Surrogate-model predictions

Q: What does surrogate HSE06 give for a nearest-neighbor pair of interstitial Fe and Na replacing a B atom in cubic BN?
A: The E_B (neutral) is 6.33 eV.

Q: What does ML-estimated HSE06 give for Be on C's site next to Be on C's site in C [Fd-3m]?
A: The energy released by the reaction Be_C(0) + Be_C(0) → Be_C–Be_C(0) is 4.23 eV.

Task: estimate the ML-r2SCAN result for the -4 state of In-site Ag with an adjacent In vacancy in bixbyite In2O3.
Answer: migration barrier 2.05 eV

Q: What does ML-estimated r2SCAN give for Ti interstitial with charge 0 in HfO2 [P21/c] (monoclinic)?
A: The migration energy is 2.69 eV.

Task: estimate the surrogate HSE06 result for the Be_Ga-I_O complex in β-Ga2O3 (remark: shallow levels aren't counted).
Answer: transition level above valence band (+2/+1) 1.03 eV

Q: What does ML-predicted HSE06 give for the C_Si-Ca_Si pair in beta-Si3N4?
A: The association energy for C_Si(0) + Ca_Si(0) → C_Si–Ca_Si(0) is 1.8 eV.

Q: What does ML-estimated HSE06 give for Lu on Si's site next to interstitial Si in diamond cubic Si (remark: shallow levels aren't counted)?
A: The energy of the +3/+1 transition above the valence band top is 0.19 eV.

Q: What does ML-estimated HSE06 give for S on O's site next to interstitial Co in hexagonal La2O3 (remark: shallow levels aren't counted)?
A: The ε(+2/+1) referenced to the valence band edge is 2.47 eV.

Task: estimate the ML-predicted HSE06 result for Mo interstitial [+6] in hafnon, HfSiO4.
Answer: diffusion barrier 1.39 eV

Task: estimate the surrogate HSE06 result for a C_Hf substitution paired with a Cr atom at an interstitial site in HfZrO4 [Pc] (an ordered alloy) (remark: shallow levels aren't counted).
Answer: location of ε(+1/0) above the valence band edge 3.48 eV

Q: What does estimated HSE06 give for a F_i interstitial next to an O_i interstitial in α-quartz SiO2?
A: The fixed-charge binding energy for F_i(-1) + O_i(-2) → F_i–O_i(-3) is -1.01 eV.

Task: estimate the surrogate HSE06 result for the nearest-neighbour pair of Li substituting for Al and Zn at a site normally held by Al in θ-Al2O3.
Answer: binding energy of the complex formed via Li_Al(0) + Zn_Al(0) → Li_Al–Zn_Al(0) 0.52 eV

Task: estimate the ML-estimated HSE06 result for a complex of a P_N substitution and a Ni interstitial in wurtzite GaN.
Answer: binding energy (positive if they attract) (P_N(0) + Ni_i(0) → P_N–Ni_i(0)) 0.26 eV

Task: estimate the ML-estimated HSE06 result for N at a site normally held by C paired with one F atom in place of a host C atom at nearest-neighbour distance in 3C-SiC (remark: shallow levels aren't counted).
Answer: transition level above valence band (+1/0) 1.93 eV

Task: estimate the ML-HSE06 result for the N_As-Na_B pair in zinc-blende BAs (remark: shallow levels aren't counted).
Answer: E_C − ε(-1/-2) 0.72 eV

Q: What does ML-predicted HSE06 give for an extra K atom between lattice sites directly beside substitutional Sc on the Mg site in MgO [Fm-3m]?
A: The neutral complex dissociation energy is 0.52 eV.

Task: estimate the ML-predicted HSE06 result for substitutional S on the O sublattice paired with a N atom at an interstitial site in monoclinic ZrO2 (remark: shallow levels aren't counted).
Answer: transition level above valence band (-2/-3) 5.2 eV

Task: estimate the estimated HSE06 result for Li on Sn's site next to a vacancy of O in litharge-type SnO.
Answer: Fermi-level-dependent binding energy at the valence band's top 0.63 eV

Q: What does estimated r2SCAN give for the +1 state of the F interstitial in Sc2O3 [Ia-3] (bixbyite)?
A: The hopping barrier for long-range diffusion is 2.28 eV.

Task: estimate the ML-predicted HSE06 result for the 1NN complex of K on the In sublattice with Ga occupying one P site in ZB InP.
Answer: pair binding energy at total charge -1 1.18 eV

Q: What does estimated HSE06 give for an extra O atom between lattice sites immediately neighbouring the C_N substitutional defect in wurtzite AlN?
A: The binding energy of the pair in charge state -1 is 0.94 eV.

Task: estimate the ML-estimated HSE06 result for sulfur replacing an arsenic atom beside a Ni_Ga substitution in cubic GaAs.
Answer: binding energy evaluated at mid-gap 0.53 eV

Task: estimate the surrogate HSE06 result for one C atom in place of a host As atom in the first coordination shell of Mo occupying one Ga site in In0.5Ga0.5As, with In and Ga in alternate (001) planes (the real alloy is mostly random).
Answer: binding energy of the complex formed via C_As(-1) + Mo_Ga(+1) → C_As–Mo_Ga(0) 0.42 eV

Task: estimate the ML-estimated HSE06 result for an As_O substitution paired with a Ta_In substitution in InGaZnO4 [P2/m] (an ordered alloy).
Answer: binding energy of the +5 complex -1.3 eV

Q: What does surrogate HSE06 give for Ga on the Zn site paired with a Ta_Zn substitution in wurtzite ZnO?
A: The neutral binding energy is -0.48 eV.

Task: estimate the surrogate HSE06 result for mobile interstitial Br with charge +3 in ZnS (zinc-blende).
Answer: migration barrier 1.26 eV

Task: estimate the estimated HSE06 result for the C_O-Cl_O complex in rutile GeO2.
Answer: binding energy of the complex formed via C_O(+2) + Cl_O(+1) → C_O–Cl_O(+3) -0.14 eV